Surrogate-model predictions

silicon, empty Si lattice site directly beside Pd at a site normally held by Si | estimated HSE06 | binding energy of the complex formed via Pd_Si(-1) + v_Si(-1) → Pd_Si–v_Si(-2): 3.11 eV
monoclinic HfO2 (P21/c), C occupying one Hf site adjacent to the P-on-O substitution | surrogate HSE06 | energy released by the reaction C_Hf(-2) + P_O(-1) → C_Hf–P_O(-3): 1.71 eV
hexagonal BN, C at a B site beside a Ba atom occupying a B site | estimated HSE06 | binding energy for Ba_B(0) + C_B(+1) → Ba_B–C_B(+1): 1.36 eV
wurtzite GaN, interstitial Be in the first coordination shell of a single Y atom replacing Ga | surrogate HSE06 | equilibrium binding energy at the conduction band's bottom: 0.37 eV